Machine-learning estimates, not calculations

Within estimated hybrid DFT (HSE06), C_i–O_i in beta-Ga2O3 (remark: shallow levels aren't counted) is found to have a trap level Et − Ev (2-/-) of 4.16 eV.
Within ML-predicted hybrid DFT (HSE06), Cl_N–Vac_N in wurtzite GaN in P63mc, hexagonal (remark: shallow levels aren't counted) is found to have a trap level Et − Ev (+/2+) of 2.24 eV.
N_O–Se_O in o-HfO2 in Pca21, orthorhombic was studied in ML-predicted hybrid DFT (HSE06) (remark: shallow levels aren't counted), where its trap level Et − Ev (-/+) equals 2.58 eV.
Within estimated hybrid DFT (HSE06), Vac_Cu–C_i in cuprite Cu2O (remark: shallow levels aren't counted) is found to have an acceptor ionization energy (-/0) of 1.75 eV.
Cl_O–Ga_Si in N2OSi2 in Cmc21, orthorhombic was studied in ML-estimated hybrid DFT (HSE06) (remark: shallow levels aren't counted), where its trap level Et − Ev (2-/0) equals 5.31 eV.
Within ML-estimated hybrid DFT (HSE06), Ti_Mg–Co_i in MgO in Fm-3m, cubic (remark: shallow levels aren't counted) is found to have a trap level Et − Ev (3+/4+) of 2.13 eV.
C_O–P_O in cubic O3Y2 in Ia-3, cubic was studied in ML-predicted hybrid DFT (HSE06) (remark: shallow levels aren't counted), where its trap level Et − Ev (3-/-) equals 4.57 eV.
Within ML-hybrid DFT (HSE06), Hf on Al's site next to Li on Al's site in α-Al2O3 in R-3c (remark: shallow levels aren't counted) is found to have an acceptor ionization energy (-/0) of 1.08 eV.